Learned estimates of DFT results for possibly hypothetical materials (not first-principles results).

| formula | space group | functional | remark | result |
|---|---|---|---|---|
| a-Ge29Si19Se52 | - | ML-r2SCAN+D3 | a learned potential made the glass | energy of formation -0.18 eV per atom |
| CoYSiSb | Pnma | ML-DFT (r2SCAN) | - | plasma frequency 3.06 eV |